Os(0001)/SiO2(100) (rutile type) interface by ML-r2SCAN+rVV10 (remark: this method failed a lab check) -> work of separation 0.45 J/m²
Al0.1875Ga0.8125As0.6875P0.3125/In0.375Ga0.625P on InP(110) by ML-HSE06 with spin–orbit coupling (remark: this method failed a lab check) -> hole barrier from the first layer into the second 0.21 eV
ordered Hg0.375Zn0.625Se [#6], (021) surface plane by ML-r2SCAN+rVV10 -> surface energy 0.43 J/m²
ScGaO3 [R-3] by ML-r²SCAN -> formation energy -2.93 eV per atom
KTa0.75Sb0.25O3/La0.5Bi0.5ScO3 on KTaO3(001) by an ML model of a dielectric-dependent hybrid with spin–orbit coupling (remark: this method failed a lab check) -> hole barrier from the first layer into the second -1.21 eV
TlLuHf2Se6 [#2] by ML-r²SCAN -> electronic permittivity by r2SCAN 7.62
Bi2O2S [#139] by ML-r2SCAN, averaged at 300 K, over all directions -> mean hole mass 0.77 mₑ
BaCa2Al2Ge2 [#71] by ML-r²SCAN -> phonon-limited resistivity at 300 K 58 μΩ cm
Fm-3m LiH(100) on Amm2 SrRuO3(010), fit 2 by ML-r2SCAN+rVV10 with HSE06 band edges -> valence offset (film less substrate) 0.16 eV
Pa2BeB10 [#123] by ML-r²SCAN -> formation energy -0.49 eV per atom
amorphous In23Mg12.8B6.8O57.4 by ML-r²SCAN (remark: a learned potential made the glass) -> static dielectric constant 12.9
Mg6Ta5In2Ru6Au [#71] by ML-r²SCAN -> plasma frequency 2.50 eV